Estimates, from a fitted model

# ML-estimated stiffness coefficient C11 [GPa]; ML-estimated enthalpy of formation from the elements [eV per atom]; ML-estimated Debye temperature Θ_D [K]
ZnBr (F-43m): 33.1, -0.9, 155
NiB3: 415, -0.13, 815
La3Er3Ti2NiGe3: 105, -0.67, 233
rubidium silver bismuth chloride (Rb2AgBiCl6): 43.1, -1.5, 164
FeY2O4: 214, -3.2, 447
Tl10Hg3Br16: 27.8, -0.79, 102
RbHgCl3: 45.0, -1.4, 162
PbMg0.24Nb0.76O3: 150, -2.3, 333
CoBrF: 86, -1.5, 217
GaCd2: 80, -0.01, 185
SnMo5C2: 379, -0.09, 412
BSbO4: 199, -2.0, 503
CsPb0.68Ge0.32Br3: 35.0, -1.4, 128
Mo0.58Nb0.42 (Im-3m): 381, -0.13, 385
Te7Ir3Rh2O30: 213, -1.0, 398
Fe0.943S0.1O0.9: 225, -1.4, 439